formula	symmetry	theory	remark	highest phonon wavenumber at q = 0 (without LO–TO splitting) [cm^-1]
orthorhombic MgZn2N3	Cmc21, no. 36	ML-r2SCAN	without LO-TO splitting	1040
monoclinic Sc2Se3O10	P21/c, no. 14	ML-r2SCAN	without LO-TO splitting	964
cubic HfZrRa2O6	Fm-3m, no. 225	ML-r2SCAN	without LO-TO splitting	755
rhombohedral SrBa3C4O12	R-3c, no. 167	ML-r2SCAN	without LO-TO splitting	1483
monoclinic Mo4Li3O8	P2, no. 3	ML-HSE06	without LO-TO splitting	689
triclinic Bi4P2O9	P1, no. 1	ML-r2SCANh	without LO-TO splitting	1070
triclinic FeBa2B36F36	P-1, no. 2	ML-r2SCAN	without LO-TO splitting	1485
TiZrSi2O8	I-4m2	ML-r2SCAN	without LO-TO splitting	1013